Rough figures, taken from calculations and perturbed at random

formula, system, method, remark, transition level ε(0/-1) measured from the VBM [eV]
α-GaN, Ca_Ga-V_Ga associate, approximate DFT-HSE06, the host may rearrange around Ca_Ga–v_Ga(0); the host may rearrange around Ca_Ga–v_Ga(-1); Ca_Ga–v_Ga can rearrange into a lower defect, 1.71